SiO2/HfO2 (amorphous, oxide dipole layer with Be/Ge = 75/25) by ML-r²SCAN (remark: a learned potential made the glass; this method failed a lab check; the HfO2 is largely crystalline) → threshold shift 0.133 V
SiO2/HfO2 (amorphous, oxide dipole layer with Ti/Ce = 75/25) by ML-r²SCAN (remark: a learned potential made the glass; this method failed a lab check; the HfO2 is largely crystalline) → threshold shift -0.299 V
SiO2/HfO2 (amorphous, oxide dipole layer with Al/P = 50/50) by ML-r²SCAN (remark: a learned potential made the glass; this method failed a lab check; the HfO2 is largely crystalline) → threshold shift -0.103 V
SiO2/HfO2 (amorphous, oxide dipole layer with Ce/W = 75/25) by ML-r²SCAN (remark: a learned potential made the glass; this method failed a lab check; the HfO2 is largely crystalline) → threshold shift -0.487 V
SiO2/HfO2 (amorphous, oxide dipole layer with Na/Ba = 75/25) by ML-r²SCAN (remark: a learned potential made the glass; this method failed a lab check; the HfO2 is largely crystalline) → threshold shift -1.575 V
SiO2/HfO2 (amorphous, oxide dipole layer with Lu/P = 50/50) by ML-r²SCAN (remark: a learned potential made the glass; this method failed a lab check; the HfO2 is largely crystalline) → threshold shift -0.267 V
SiO2/HfO2 (amorphous, oxide dipole layer with Y/Lu = 75/25) by ML-r²SCAN (remark: a learned potential made the glass; this method failed a lab check; the HfO2 is largely crystalline) → threshold shift -0.348 V
SiO2/HfO2 (amorphous, oxide dipole layer with Ti/Sm = 75/25) by ML-r²SCAN (remark: a learned potential made the glass; this method failed a lab check; the HfO2 is largely crystalline) → threshold shift -0.159 V
SiO2/HfO2 (amorphous, oxide dipole layer with Al/Ta = 75/25) by ML-r²SCAN (remark: a learned potential made the glass; this method failed a lab check; the HfO2 is largely crystalline) → threshold shift 0.147 V
amorphous SiO2/HfO2 with an oxide layer of 50% Po and 50% Y, at 3.6×10¹⁴ cations/cm² by ML-r²SCAN (remark: a learned potential made the glass; this method failed a lab check; the HfO2 is largely crystalline) → threshold shift -0.736 V
amorphous SiO2/HfO2 with an oxide layer of 75% Li and 25% Po by ML-r²SCAN (remark: a learned potential made the glass; this method failed a lab check; the HfO2 is largely crystalline) → threshold shift -1.076 V
amorphous SiO2/HfO2 with an oxide layer of 75% Pr and 25% Ga by ML-r²SCAN (remark: a learned potential made the glass; this method failed a lab check; the HfO2 is largely crystalline) → threshold shift -0.487 V